Predictions of a model fitted to DFT for materials that may not exist (not calculations).

When Ti30SiC7S14 in R-3m is calculated with ML-r2SCAN, the universal anisotropy index is 0.162.